To the reader: each result here is what a machine-learned model estimates the named functional would give, not a calculation or measurement. Some random noise has been added.

In the ML-estimated r²SCAN description of a single Sn atom replacing Si sitting between the K film and the SiGe (110) surface (remark: an idealized interface), the segregation energy (final minus initial energy as the dopant leaves the semiconductor interior for the best interface site) is -0.78 eV.
The predicted segregation energy for an interface between ZrGe and Ge (110) containing the Mn_i defect (remark: an idealized interface), using ML-estimated r²SCAN, is -3.32 eV.
Method: ML-estimated HSE06; property: complex binding energy (positive = bound) for neutral pair from neutral constituents; structure: the Na_Si–Sr_Si pair in Si-I; value: 2.9 eV.
Method: ML-estimated r²SCAN+rVV10; property: interfacial work of separation (both surfaces relaxed, impurity retained by the one that binds it more strongly); structure: a film of Pt (111) on spinel-structured MgAl2O4 (001) with Ti at 8.4 atoms per nm² at the interface (remark: this method failed a lab check: a work of adhesion's change between two substrates); value: about 0.69 J m-2.
Density functional theory with ML-estimated HSE06 puts the binding energy (positive if they attract) (between neutral defects) for the complex formed by H at the O position and Ni at the La position (HO–NiLa) in rhombohedral LAO (No. 167) at 0.7 eV.
The relaxed adhesion energy (work per area to split the interface, minimized over which surface keeps the impurity) for olivine-structured BeAl2O4 (100) covered first with 5.5 atoms of Cl per square nanometre and then with Pd (111) (remark: this method failed a lab check: a work of adhesion's change between two substrates), according to ML-estimated r²SCAN+rVV10, is about 0.9 J m-2.
We report the ML-estimated r²SCAN bulk-to-interface transfer energy (dopant energy at the best interface site minus that in the semiconductor) for Er (hcp) on Si (001) with substitutional P at the interface (remark: an idealized interface) as -1.9 eV.
In the case of TiSi-terminated Mn5Si3-structured Ti5Si3 (10-11) coated with W (110), with 3.3 S atoms per square nanometre at the boundary (remark: not checked against measurements), the relaxed separation work from ML-estimated r²SCAN is about 3.0 J m-2.
System: W at an interstitial site where TaSi2 meets SiGe (110) (remark: an idealized interface); functional: ML-estimated r²SCAN; segregation energy (negative when the best interface site is more stable than a site inside the semiconductor): about -3.5 eV.
